Estimated by a model fitted to DFT

- hexagonal WC(10-11) on top of tetragonal HfO2(101): estimated r2SCAN+rVV10 (remark: this method failed a lab check: work of separation) work of separation 2 J/m²
- P6/mmm TaB2(0001) on R-3c LaAlO3(0001): estimated r2SCAN+rVV10 (remark: this method failed a lab check: work of separation) work of separation 1.3 J/m²
- cubic LuPd(100) on top of cubic FeNi3(100): estimated r2SCAN+rVV10 work of separation 4.1 J/m²
- Ir(111) on B2O3(01−11) (trigonal boria structure): estimated r2SCAN+rVV10 (remark: this method failed a lab check: a work of adhesion's change between two substrates) work of separation 0.5 J/m²
- hexagonal Sr(0001) on top of cubic BAs(111)B: estimated r2SCAN+rVV10 (remark: this method failed a lab check: work of separation) work of separation 2.1 J/m²
- cubic HfRu(110) on top of monoclinic MoTe2(001): estimated r2SCAN+rVV10 work of separation 1.8 J/m²
- hexagonal Ru2B3(10-10) on top of TiO2(110) (P42/mnm): estimated r2SCAN+rVV10 (remark: this method failed a lab check: work of separation) work of separation 1.8 J/m²
- Fm-3m NaBr(100) on P63/mmc InGaO3(11-20): estimated r2SCAN+rVV10 work of separation 0.9 J/m²
- hexagonal MnBi(10-10) on top of trigonal SrMg2N2(0001): estimated r2SCAN+rVV10 (remark: this method failed a lab check: work of separation) work of separation 0.6 J/m²
- P4/mmm FePd(101) on Fm-3m LaSb(100): estimated r2SCAN+rVV10 work of separation 2 J/m²
- cubic Nb(110) on top of orthorhombic Ti6Ge5(110): estimated r2SCAN+rVV10 work of separation 3.9 J/m²
- Pm-3m LuPd(100) on Pmc21 ScAlN2(110) [wurtzite (10-10)]: estimated r2SCAN+rVV10 (remark: this method failed a lab check: work of separation) work of separation 2.2 J/m²
- cubic PbTiO3(110) on top of trigonal Si3N4(10-10): estimated r2SCAN+rVV10 work of separation 3.2 J/m²
- hexagonal MnBi(10-10) on top of tetragonal Cu2ZnSiTe4(103): estimated r2SCAN+rVV10 (remark: this method failed a lab check: work of separation) work of separation 0.8 J/m²
- hexagonal V2GaC(10-10) on top of tetragonal FeNi(101): estimated r2SCAN+rVV10 work of separation 2.4 J/m²
- hexagonal Ti2AlC(0001) on top of monoclinic LaTaO4(100): estimated r2SCAN+rVV10 (remark: this method failed a lab check: work of separation) work of separation 2.1 J/m²
- tetragonal ZnGeP2(101) on top of cubic GaP(110): estimated r2SCAN+rVV10 work of separation 0.9 J/m²
- P6/mmm ThNi2(0001) on I4/mcm CsN3(110): estimated r2SCAN+rVV10 (remark: this method failed a lab check: work of separation) work of separation 0.3 J/m²
- cubic V3Si(111) on top of cubic ZrO2(111): estimated r2SCAN+rVV10 (remark: this method failed a lab check: work of separation) work of separation 1.9 J/m²
- cubic PbTe(100) on top of trigonal SrMg2As2(0001): estimated r2SCAN+rVV10 work of separation 0.5 J/m²
- orthorhombic NiB(110) on top of hexagonal Ni3N(10-11): estimated r2SCAN+rVV10 work of separation 4.3 J/m²
- cubic Co2MnSn(100) on top of cubic HfC(100): estimated r2SCAN+rVV10 work of separation 3.5 J/m²
- cubic Nb(110) on top of trigonal BaMg2Bi2(10-11): estimated r2SCAN+rVV10 (remark: this method failed a lab check: work of separation) work of separation 1.4 J/m²
- Cmcm HfGe2(010) on Fd-3m Bi2Ir2O7(100): estimated r2SCAN+rVV10 work of separation 3 J/m²
- Pm-3m MgAu(100) on Fm-3m Pd(111): estimated r2SCAN+rVV10 work of separation 3.5 J/m²
- tetragonal CoPt(001) on top of tetragonal Cu2HgGeS4(001): estimated r2SCAN+rVV10 (remark: this method failed a lab check: work of separation) work of separation 2.8 J/m²
- tetragonal CaZnF4(001) on top of orthorhombic Sr3GeO(010): estimated r2SCAN+rVV10 work of separation 1.4 J/m²
- Fm-3m Au(100) on Pnma Ru2Si(010): estimated r2SCAN+rVV10 work of separation 3.1 J/m²
- trigonal Ba5Ta4O15(0001) on top of rhombohedral CaPdF6(01-12): estimated r2SCAN+rVV10 work of separation 0.6 J/m²
- Im-3m Fe(110) on I-42d ZnCN2(110): estimated r2SCAN+rVV10 (remark: this method failed a lab check: work of separation) work of separation 1.2 J/m²
- Cmcm YGe3(010) on P63mc BeO(10-10): estimated r2SCAN+rVV10 (remark: this method failed a lab check: work of separation) work of separation 1.1 J/m²
- cubic TiRu(111) on top of orthorhombic Cd2GeAs4(100): estimated r2SCAN+rVV10 (remark: this method failed a lab check: work of separation) work of separation 3.1 J/m²